Machine-learning estimates, not calculations

Fm-3m ZrB12(100) on P63/mmc Tb(10-10) by ML-estimated r2SCAN+rVV10 → work of separation 4.17 J/m²
zircon-type ZrSiO4(110) with an orthorhombic Al4CO4(010) overlayer by ML-estimated r2SCAN+rVV10 → work of separation 1.36 J/m²
cubic CdSe(110) with a rutile IrO2(100) overlayer by ML-estimated r2SCAN+rVV10 (remark: this method failed a lab check: work of separation) → work of separation 1.22 J/m²
tetragonal Y2BiO2(103) with a bcc Mo(100) overlayer by ML-estimated r2SCAN+rVV10 → work of separation 2.56 J/m²
Pnnm PtGe2(110) on Cmcm Fe3Al2Si4(010) by ML-estimated r2SCAN+rVV10 → work of separation 2.43 J/m²
cubic GeTe(100) with a rhombohedral Al4C3(0001) overlayer by ML-estimated r2SCAN+rVV10 → work of separation 0.52 J/m²
cubic IrP3(100) with a cubic CaSe(100) overlayer by ML-estimated r2SCAN+rVV10 → work of separation 0.46 J/m²
trigonal Ta2C(10-10) with a MAX-phase Ti2AlN(0001) overlayer by ML-estimated r2SCAN+rVV10 → work of separation 7.57 J/m²
fcc Rh(111) with a tetragonal MoO2(100) overlayer by ML-estimated r2SCAN+rVV10 → work of separation 1.89 J/m²
Cmcm TaB(001) on F-43m BP(111)B by ML-estimated r2SCAN+rVV10 (remark: this method failed a lab check: work of separation) → work of separation 3.18 J/m²
tetragonal TaAs(001) with a cubic Co2MnSi(111) overlayer by ML-estimated r2SCAN+rVV10 → work of separation 5.02 J/m²
P-62m TaN(10-10) on R32 Ni3Se2(11-20) by ML-estimated r2SCAN+rVV10 → work of separation 3.86 J/m²
cubic CoSi2(110) with a cubic NiAl(110) overlayer by ML-estimated r2SCAN+rVV10 → work of separation 3.14 J/m²
Pm-3m NdCd(111) on Fd-3m LuRh2(111) by ML-estimated r2SCAN+rVV10 → work of separation 3.97 J/m²
Mo(110) coating on rutile-type OsO2(110) by ML-estimated r2SCAN+rVV10 (remark: this method has passed no lab check, and failed one on pairs that react) → work of separation 3.95 J/m²
C15 YPt2(100) with a bcc Na(100) overlayer by ML-estimated r2SCAN+rVV10 → work of separation 1.34 J/m²
rhombohedral Sr2NI(10-14) with a tetragonal Ta2Si(101) overlayer by ML-estimated r2SCAN+rVV10 (remark: this method failed a lab check: work of separation) → work of separation 1.41 J/m²
MAX-phase V2GaC(0001) with a cubic MgPd(111) overlayer by ML-estimated r2SCAN+rVV10 → work of separation 3.61 J/m²
monoclinic Nb2O5(001) with a trigonal Li2ZrF6(10-11) overlayer by ML-estimated r2SCAN+rVV10 → work of separation 1.47 J/m²
hexagonal Sc2O2S(0001) with a hexagonal BaAgP(0001) overlayer by ML-estimated r2SCAN+rVV10 → work of separation 0.45 J/m²
Cmcm HfSi2(010) on Fm-3m Au(110) by ML-estimated r2SCAN+rVV10 → work of separation 2.96 J/m²
cubic RbH(110) with a rhombohedral InF3(10-14) overlayer by ML-estimated r2SCAN+rVV10 → work of separation 1.65 J/m²
hcp Os(0001) with a tetragonal TiAl(101) overlayer by ML-estimated r2SCAN+rVV10 → work of separation 5.69 J/m²
bcc Ta(111) with a hexagonal Hf5Ge3(0001) overlayer by ML-estimated r2SCAN+rVV10 → work of separation 4.81 J/m²